Estimates, from a fitted model

For each compound: ML-estimated band gap energy [electron volts]; ML-estimated thermal conductivity [W m⁻¹ K⁻¹]; ML-estimated linear thermal expansivity [ppm/°C]; ML-estimated formation enthalpy [eV/atom]; ML-estimated average volume per atom [Å³/atom]
In4SnSe7 is 1.76 0.78 12 -0.58 28
Ag3PSe4 is 1.60 0.328 13 -0.17 24
SSn0.1Ge0.9 is 1.51 1.07 13 -0.35 22
Li6Ca2Pr2CdSb6 is 0.64 1.53 17 -0.91 24
DySBr is 3.58 2.11 16 -2.29 29
BaTi0.04Hf0.96N2 (P4/nmm) is 2.06 3.80 10 -1.53 17.7
K6PS5Br is 3.28 0.74 33 -1.37 30
C0.2Si0.8O2 is 8.08 3.46 14 -2.79 12.8
K3La0.95Ce0.05P2O8 is 7.47 1.81 18 -2.95 14.8
Ge0.02Pb0.98Se is 0.23 1.57 19 -0.49 29
Sr7Co4Ag4Te4O10 is 1.12 1.49 15 -1.80 17.3
RbNi2BCl2O3 is 3.64 2.88 17 -1.79 18.0
Sb2Ge is 0.44 8.8 14 -0.03 27
Na4ZnSi2Se6 is 2.86 0.71 22 -1.02 25
Na2Ni3S4 (Fddd) is 0.90 3.41 21 -0.73 17.4
Ag1.96Cu0.04In2SiS6 is 2.36 0.73 9 -0.62 22